Estimated by a model fitted to DFT

With ML-predicted hybrid DFT (HSE06), we obtain for the Ta-Sr pair (Ta<sub>Zr</sub>–Sr<sub>Hf</sub>) in monoclinic ordered Hf<sub>0.5</sub>Zr<sub>0.5</sub>O<sub>2</sub> (Pc) (an ordered alloy) a binding energy E<sub>b</sub> for Sr<sub>Hf</sub><sup>2-</sup> + Ta<sub>Zr</sub><sup>-</sup> → (Sr<sub>Hf</sub>-Ta<sub>Zr</sub>)<sup>3-</sup> (positive = bound) of -0.05 eV.
Calculations on the Fe-Pt pair (Fe<sub>i</sub>–Pt<sub>Si</sub>) in diamond cubic silicon (Fd-3m) with estimated hybrid DFT (HSE06) yield a binding energy E<sub>b</sub> for neutral pair from neutral constituents (positive = bound) of 0.99 eV.
Calculations on the K-vacancy pair (K<sub>i</sub>–V<sub>Hf</sub>) in m-hafnium oxide with estimated hybrid DFT (HSE06) yield a binding energy E<sub>b</sub> for V<sub>Hf</sub><sup>2-</sup> + K<sub>i</sub><sup>+</sup> → (V<sub>Hf</sub>-K<sub>i</sub>)<sup>-</sup> (positive = bound) of 3.04 eV.
Calculations on Ga on Zn's site next to La on Zn's site in wurtzite ZnO (P63mc) with ML-predicted hybrid DFT (HSE06) yield a binding energy E<sub>b</sub> for neutral pair from neutral constituents (positive = bound) of -0.39 eV.
With ML-estimated hybrid DFT (HSE06), we obtain for the Cl-C pair (Cl<sub>Sb</sub>–C<sub>Ga</sub>) in zinc-blende gallium antimonide (F-43m) a binding energy E<sub>b</sub> for C<sub>Ga</sub><sup>0</sup> + Cl<sub>Sb</sub><sup>0</sup> → (C<sub>Ga</sub>-Cl<sub>Sb</sub>)<sup>0</sup> (positive = bound) of 1.28 eV.
Calculations on Al on Si's site next to Ga on Si's site in beta-Si3N4 (P63/m) with ML-predicted hybrid DFT (HSE06) yield a binding energy E<sub>b</sub> for neutral pair from neutral constituents (positive = bound) of 0.31 eV.
With ML-hybrid DFT (HSE06), we obtain for the Mg-Ge pair (Mg<sub>Zr</sub>–Ge<sub>Zr</sub>) in zircon (ZrSiO<sub>4</sub>) a binding energy E<sub>b</sub> for Ge<sub>Zr</sub><sup>2-</sup> + Mg<sub>Zr</sub><sup>2-</sup> → (Ge<sub>Zr</sub>-Mg<sub>Zr</sub>)<sup>4-</sup> (positive = bound) of -0.93 eV.
Calculations on the Ge-Cl pair (Ge<sub>Al</sub>–Cl<sub>O</sub>) in alpha-alumina (R-3c) with ML-hybrid DFT (HSE06) yield a binding energy E<sub>b</sub> for Cl<sub>O</sub><sup>-</sup> + Ge<sub>Al</sub><sup>-</sup> → (Cl<sub>O</sub>-Ge<sub>Al</sub>)<sup>2-</sup> (positive = bound) of 2.17 eV.
Calculations on the Be-Ge pair (Be<sub>i</sub>–Ge<sub>Si</sub>) in beta-silicon carbide with ML-hybrid DFT (HSE06) yield a binding energy E<sub>b</sub> for Ge<sub>Si</sub><sup>0</sup> + Be<sub>i</sub><sup>2+</sup> → (Ge<sub>Si</sub>-Be<sub>i</sub>)<sup>2+</sup> (positive = bound) of 0.13 eV.
Calculations on the Si-S pair (Si<sub>N</sub>–S<sub>N</sub>) in wurtzite aluminum nitride with ML-hybrid DFT (HSE06) yield a binding energy E<sub>b</sub> for S<sub>N</sub><sup>+</sup> + Si<sub>N</sub><sup>0</sup> → (S<sub>N</sub>-Si<sub>N</sub>)<sup>+</sup> (positive = bound) of 0.18 eV.
With ML-hybrid DFT (HSE06), we obtain for Ge on Ga's site next to Te on N's site in wurtzite GaN (P63mc) a binding energy E<sub>b</sub> for Ge<sub>Ga</sub><sup>+</sup> + Te<sub>N</sub><sup>+</sup> → (Ge<sub>Ga</sub>-Te<sub>N</sub>)<sup>2+</sup> (positive = bound) of -0.57 eV.
Calculations on the vacancy-Zr pair (V<sub>Zn</sub>–Zr<sub>In</sub>) in monoclinic InGaZnO<sub>4</sub> (IGZO) (P2/m) (an ordered alloy) with surrogate hybrid DFT (HSE06) yield a binding energy E<sub>b</sub> for Zr<sub>In</sub><sup>+</sup> + V<sub>Zn</sub><sup>+</sup> → (Zr<sub>In</sub>-V<sub>Zn</sub>)<sup>2+</sup> (positive = bound) of -0.35 eV.
Calculations on the Be-Be pair (Be<sub>C</sub>–Be<sub>C</sub>) in cubic diamond (carbon) with surrogate hybrid DFT (HSE06) yield a binding energy E<sub>b</sub> for Be<sub>C</sub><sup>-</sup> + Be<sub>C</sub><sup>0</sup> → (Be<sub>C</sub>-Be<sub>C</sub>)<sup>-</sup> (positive = bound) of 3.39 eV.
Calculations on the La-C pair (La<sub>Cd</sub>–C<sub>Te</sub>) in zinc-blende cadmium telluride (F-43m) with surrogate hybrid DFT (HSE06) yield a binding energy E<sub>b</sub> for E<sub>F</sub> = E<sub>v</sub> + E<sub>g</sub>/2 (positive = bound) of 1 eV.
Calculations on the Cu-Sn pair (Cu<sub>i</sub>–Sn<sub>In</sub>) in cubic indium oxide with surrogate hybrid DFT (HSE06) yield a binding energy E<sub>b</sub> for Sn<sub>In</sub><sup>+</sup> + Cu<sub>i</sub><sup>+</sup> → (Sn<sub>In</sub>-Cu<sub>i</sub>)<sup>2+</sup> (positive = bound) of -0.3 eV.
With ML-hybrid DFT (HSE06), we obtain for Si on Ca's site next to interstitial F in CaF2 (Fm-3m) a binding energy E<sub>b</sub> for Si<sub>Ca</sub><sup>2-</sup> + F<sub>i</sub><sup>-</sup> → (Si<sub>Ca</sub>-F<sub>i</sub>)<sup>3-</sup> (positive = bound) of -0.37 eV.